Surrogate-model predictions

When the Be–Mg complex (BeHf–MgHf) in HfO$_{2}$ in #29 is calculated with ML-HSE06, the binding energy (positive if they attract) (Be_Hf(0) + Mg_Hf(0) → Be_Hf–Mg_Hf(0)) is 1.94 eV. We ran estimated HSE06 on Al on Ge's site next to interstitial C in zinc-blende SiGe in F-43m (an ordered alloy) and found that its binding energy (positive if they attract) (Fermi level at the valence band's top) is 1.02 eV. When the Al–Mn complex (Al$_\text{C}$–Mn$_\text{i}$) in cubic diamond (C) is calculated with surrogate HSE06 (remark: shallow levels aren't counted), the transition level below conduction band (+2/+1) is 5.17 eV. We ran ML-estimated HSE06 on Na on Si's site next to Pd on Si's site in diamond cubic Si in Fd-3m (remark: shallow levels aren't counted) and found that its transition level above valence band (+1/0) is 0.41 eV. We ran surrogate HSE06 on Na on Al's site next to a vacancy of Al in wurtzite AlN in P63mc and found that its binding energy (positive if they attract) (between neutral defects) is 2.02 eV. When the C–Lu complex (CN–LuB) in zinc-blende BN is calculated with ML-HSE06, the binding energy (positive if they attract) (C_N(0) + Lu_B(+1) → C_N–Lu_B(+1)) is 1.59 eV. We ran ML-predicted HSE06 on the In–P complex (InSn–PSn) in tetragonal SnO and found that its binding energy (positive if they attract) (Fermi level at the valence band's top) is 0.34 eV. We ran estimated HSE06 on the Ti–H complex (Ti$_\text{Zn}$–H$_\text{i}$) in cubic ZnS and found that its binding energy (positive if they attract) (Ti_Zn(+1) + H_i(+1) → Ti_Zn–H_i(+2)) is -0.3 eV. We ran ML-HSE06 on the Hf–Ni complex (Hf$_\text{Zn}$–Ni$_\text{i}$) in wurtzite ZnO and found that its binding energy (positive if they attract) (between neutral defects) is 0.08 eV. When vacancy-assisted diffusion of substitutional C on O sites in garnet Al$_{5}$Y$_{3}$O$_{12}$ in #230 (neutral charge state) is calculated with ML-estimated r2SCAN, the migration barrier is 1.83 eV. We ran ML-HSE06 on the C–O complex (C$_\text{O}$–O$_\text{i}$) in quartz (SiO$_{2}$) in #154 (remark: shallow levels aren't counted) and found that its transition level above valence band (-2/-4) is 7.21 eV. We ran ML-predicted HSE06 on In$_\text{i}$ migration in rhombohedral AlLaO$_{3}$ in #167 (3+ charge state) and found that its migration barrier is 1.23 eV. When the La–Co complex (La$_\text{Ga}$–Co$_\text{i}$) in wurtzite GaN is calculated with ML-estimated HSE06 (remark: shallow levels aren't counted), the transition level above valence band (+3/+2) is 0.08 eV. We ran ML-HSE06 on the S–Ni complex (S$_\text{O}$–Ni$_\text{i}$) in anatase (TiO$_{2}$) and found that its binding energy (positive if they attract) (Fermi level at the host's own trapped hole's level) is -2.43 eV. We ran ML-r2SCAN on vacancy-assisted diffusion of substitutional Mn on Zr sites in tetragonal ZrO$_{2}$ in #137 (4- charge state) and found that its migration barrier is 2.92 eV. When the Na–Si complex (NaGa–SiGa) in monoclinic Ga$_{2}$O$_{3}$ is calculated with ML-predicted HSE06, the binding energy (positive if they attract) (between neutral defects) is 3.79 eV.